Calculated results with some random noise added

1. monoclinic HfO2, N_i interstitial beside an extra, interstitial N atom: approximate HSE06 (remark: the host may rearrange around N_i–N_i(-4); N_i–N_i(-4) may not be converged) transition level above valence band (-2/-4) 3.69 eV
2. α-GaN, Mn-on-Ga substitution as a nearest neighbour of Li on the Ga sublattice: approximate HSE06 association energy for Li_Ga(-1) + Mn_Ga(+1) → Li_Ga–Mn_Ga(0) 1.41 eV
3. β-Ga2O3, C_O-H_i complex: approximate HSE06 (remark: C_O–H_i(+5) may not be converged; the host may rearrange around C_O–H_i(+5)) thermodynamic charge transition level (+5/+3) from the valence band 1.32 eV
4. sapphire (Al2O3), vacancy on the aluminum site: approximate HSE06 (remark: v_Al can rearrange into a lower defect) ε(-1/-2) referenced to the valence band edge 2.17 eV